Calculated results with some random noise added

[approximate HSE06] Hf0.5Zr0.5O2 in hafnia's polar orthorhombic form, with Hf and Zr in alternate (001) planes, W on Hf's site next to interstitial H: association energy for W_Hf(0) + H_i(-1) → W_Hf–H_i(-1) = 0.17 eV
[approximate HSE06] anatase TiO2, substitutional Y on the Ti sublattice beside Mg on the Ti site (remark: the host may rearrange around Mg_Ti–Y_Ti(0)): binding energy for all-neutral constituents = 0.8 eV
[approximate HSE06] monoclinic ZrO2, F on the O sublattice and F on the O sublattice side by side: association energy for F_O(0) + F_O(0) → F_O–F_O(0) = 0.22 eV
[approximate HSE06] wurtzite ZnO, nearest-neighbor pair of Sn substituting for Zn and Ga on the Zn site: complex binding energy with E_F at the valence band's top = -0.68 eV
[approximate HSE06] monoclinic HfO2, La on Hf's site next to a vacancy of O: fixed-charge binding energy (q = -2) = 0.14 eV
[approximate HSE06] wurtzite AlN, nearest-neighbour configuration of a single H interstitial and a single B atom replacing Al: binding energy (Fermi level at the conduction band's bottom) = -0.05 eV
[approximate HSE06] InGaZnO4 (P2/m), Ga on Zn's site next to Li on Zn's site, an ordered alloy: binding energy evaluated at mid-gap = 0.46 eV
[approximate HSE06] zinc-blende CdTe, Cl on Te's site next to Cl on Te's site: Fermi-level-dependent binding energy at the valence band's top = -0.4 eV
[approximate HSE06] diamond cubic Si (Fd-3m), Sn on Si's site next to interstitial N: binding energy (positive if they attract) (between neutral defects) = 0.53 eV
[approximate HSE06] diamond-cubic Ge (Fd-3m), silicon atom occupying a germanium site beside arsenic substituting for germanium: binding energy at E_F = the conduction band's bottom = -0.27 eV
[approximate HSE06] beta-Ga2O3 (C2/m), Al on Ga's site next to Be on Ga's site: binding energy (positive if they attract) (between neutral defects) = -0.12 eV
[approximate HSE06] wurtzite GaN (P63mc), Fe at a site normally held by Ga paired with a single B atom replacing Ga at nearest-neighbour distance: binding energy associated with B_Ga(0) + Fe_Ga(0) → B_Ga–Fe_Ga(0) = 0.02 eV
[approximate HSE06] α-Al2O3, hydrogen atom at an interstitial site beside silicon substituting for aluminum: binding energy for Si_Al(0) + H_i(-1) → Si_Al–H_i(-1) = 1.91 eV
[approximate HSE06] 2H-WS2 (P63/mmc), Cl_S-V_W pair: binding energy (positive if they attract) (Cl_S(+1) + v_W(-1) → Cl_S–v_W(0)) = 2.15 eV
[approximate HSE06] BN (F-43m), Mg on B's site next to a vacancy of B (remark: Mg_B–v_B can rearrange into a lower defect): binding energy (Fermi level at mid-gap) = -0.64 eV
[approximate HSE06] rutile SnO2 (P42/mnm), nearest-neighbor pair of an extra, interstitial H atom and In replacing a Sn atom: binding energy associated with In_Sn(-1) + H_i(+1) → In_Sn–H_i(0) = 1.12 eV
[approximate HSE06] zinc-blende InP, Se at a site normally held by P and Be on the In sublattice side by side: binding energy (positive if they attract) (Be_In(-1) + Se_P(+1) → Be_In–Se_P(0)) = 0.46 eV
[approximate HSE06] α-quartz SiO2 (P3221), C on O's site next to F on O's site (remark: C_O–F_O(+1) has rearranged away from the named sites): energy released by the reaction C_O(0) + F_O(+1) → C_O–F_O(+1) = 0.39 eV
[approximate HSE06] sphalerite (ZnS), Cl_S-H_i complex: binding energy, neutral complex from neutral partners = 2.13 eV
[approximate HSE06] zinc-blende ZnSe, vacancy of Se next to a vacancy of Se: defect-pair binding energy for v_Se(0) + v_Se(+2) → v_Se–v_Se(+2) = 0.78 eV
[approximate HSE06] 3C-SiC, first-neighbour pair formed by substitutional C on the Si site and C on the Si sublattice: binding energy of the neutral pair = 0.45 eV
[approximate HSE06] bixbyite Y2O3, N_O-Si_Y complex: reaction energy gain for N_O(+3) + Si_Y(+1) → N_O–Si_Y(+4) = 1.81 eV
[approximate HSE06] hafnon, HfSiO4, La on Hf's site next to N on O's site: energy released by the reaction La_Hf(-1) + N_O(+1) → La_Hf–N_O(0) = 0.21 eV
[approximate HSE06] β-Si3N4, P-on-Si substitution in the first coordination shell of the B_Si substitutional defect: binding energy of the pair in charge state 0 = 0.66 eV